Formula, Symmetry, Functional, Estimated energy band gap [eV]
RbTiSe2, "R-3m, rhombohedral", ML-HSE06 hybrid DFT, 1.48
AuGaSe2, "P42/m, tetragonal", ML-DD-RSH-CAM with spin-orbit coupling, 3.38
Ta2TeO8, C2/m, ML-HSE06 hybrid DFT, 4.11
BaMgCdBi2, "I-4, tetragonal", ML-HSE06 hybrid DFT, 0.36
C16H16Se4, "P21/c, monoclinic", ML-HSE06 hybrid DFT, 3.42
Ca8Bi7SbBr8O16, "C2/m, monoclinic", ML-HSE06 hybrid DFT, 2.45
RaGd12O20, "I23, cubic", ML-DD-RSH-CAM with spin-orbit coupling, 4.68
HgGe4Te2, "R-3m, rhombohedral", ML-HSE06 hybrid DFT, 0.00
Ba2YAlS5, "Pnma, orthorhombic", ML-HSE06 hybrid DFT, 3.27
Ca2Ti3Zn2Si3O16, P1, ML-GW (G0W0@r2SCAN), 5.46
Ba2Au2SbAs, P-6m2, ML-HSE06 hybrid DFT, 0.00
ScNiPb, "F-43m, cubic", ML-GW (G0W0@r2SCAN), 0.23
Mg4Zn6Pd7Pt, "C2/m, monoclinic", ML-HSE06 hybrid DFT, 0.00
TlScSb4O8, "P-4b2, tetragonal", ML-HSE06 hybrid DFT, 3.09
CrPaZrO6, "P-31c, trigonal", ML-HSE06 hybrid DFT, 4.15
TlMo2P19, "P-1, triclinic", ML-HSE06 hybrid DFT, 1.33